Please note that all values here are machine-learned estimates of the indicated method's results, not actual calculations or measurements. Some random noise has been added.

The predicted neutral-interstitial binding energy for the defect in Ge made by adding an interstitial Na atom to a vacant site bordered by one In in substitutional positions, using estimated HSE06, is 1.5 eV.
For the N4V complex in silicon after capturing Ni at an interstitial site (remark: all defects neutral), the estimated HSE06 binding energy of the added interstitial is 0.5 eV.
The estimated HSE06 number for the attachment energy (one extra neutral interstitial joining a neutral cluster, positive if bound) of silicon containing C at an interstitial site attached to a vacancy decorated with four P on adjacent substitutional sites is 0.9 eV.
Evaluating the defect-pair binding energy (all species neutral, positive for attraction) for a complex of N substituting for Si and interstitial H at nearest-neighbour separation in SiGe with estimated HSE06 gives 2.2 eV.
[estimated HSE06] The pair binding energy (neutral charge states, negative if unbound) for the Al-on-Si substitution paired with the Te_O substitutional defect at nearest-neighbour distance in zircon, ZrSiO4 is 2.0 eV.
